Hg3Cd4O6(OH)Br [P21/c] | ML-hybrid DFT (HSE06) | predicted band gap: 2.02 eV
Ce3MnGaS7 [P63] | ML-hybrid DFT (HSE06) | predicted band gap: 2.91 eV
Ba2AlVF11 [P-4m2] | ML-hybrid DFT (HSE06) | predicted band gap: 3.63 eV
Cs5K20Sc2Ga3O20 [P-1] | ML-hybrid DFT (HSE06) | predicted band gap: 3.36 eV
C15H14ZnN2O4 [P-1] | ML-hybrid DFT (HSE06) | predicted band gap: 3.91 eV
HgAl2SiN4 [P-1] | ML-GW (G0W0 from r2SCAN) | predicted band gap: 3.29 eV
CrMn2GeC [I4/mcm] | ML-hybrid DFT (HSE06) | predicted band gap: 0.00 eV
Na2Ba6Cr2Ru2O17 [P63/mmc] | ML-hybrid DFT (HSE06) | predicted band gap: 1.81 eV
Pb3VSb2(SeO4)6 [R3] | ML-hybrid DFT (HSE06) | predicted band gap: 2.94 eV
Rb2Ho2SnHg3Cl10 [P4mm] | ML-hybrid DFT (HSE06) (remark: 4f levels left out) | predicted band gap: 1.24 eV
CdSe [F-43m] | ML-DD-RSH-CAM with spin-orbit coupling | predicted band gap: 1.86 eV
Th4PN3 [P63/mmc] | ML-hybrid DFT (HSE06) | predicted band gap: 0.00 eV
Mn4CrCl8 [C2/m] | ML-hybrid DFT (HSE06) | predicted band gap: 2.88 eV
C12H16B2CaO6 [P-1] | ML-hybrid DFT (HSE06) | predicted band gap: 5.11 eV
Mg3Mn3Si4Ge2O18 [P-1] | ML-hybrid DFT (HSE06) | predicted band gap: 4.01 eV
BaCuScSe3 [Cmcm] | ML-hybrid DFT (HSE06) | predicted band gap: 1.46 eV